Estimates, from a fitted model

For each compound: ML-estimated bulk modulus [GPa]; ML-estimated linear thermal expansion coefficient [10⁻⁶ K⁻¹]; ML-estimated thermal conductivity [W/mK]; ML-estimated Debye temperature θ_D [K]; ML-estimated formation enthalpy [eV/atom]
Fe0.8Ni0.2Te (space group P4/nmm) is 35.2, 18.4, 2.84, 190, -0.17
ScBr3 is 15.5, 23.6, 1.70, 170, -1.99
Sr3(SbTe4)2 is 31.0, 18.7, 0.63, 170, -0.91
indium niobium vanadium telluride (In0.539Nb0.87V2.13Te4) is 54, 13.3, 1.34, 210, -0.53
O0.96H0.04 is 7.1, 34.3, 2.00, 220, 0.09
Al0.35V1.205Fe1.205O4 is 185, 8.5, 3.46, 560, -2.28
Ba0.92Ni4Sb9.23Sn2.77 is 78, 13.5, 12.9, 260, -0.31
barium strontium beryllium fluoride (Ba0.75Sr0.25BeF4) is 52, 19.5, 1.91, 340, -3.93
manganese thallium oxide (Mn4Tl2O9) is 135, 8.5, 2.45, 360, -1.69
TiIO is 34.8, 15.3, 2.88, 220, -2.19
Ag5Ge2O7 is 80, 9.1, 1.22, 210, -0.94
AsFO2 is 28.2, 18.6, 5.9, 320, -1.60
vanadium nitride (VN3) is 73, 13.0, 13.8, 510, -0.13
intermetallic SnW3 (space group Pm-3n) is 261, 6.3, 29.6, 350, 0.18
dimanganese nitride (Mn2N) is 144, 18.0, 10.5, 490, -0.38
BaBiBrO2 is 40.0, 18.1, 1.14, 190, -2.12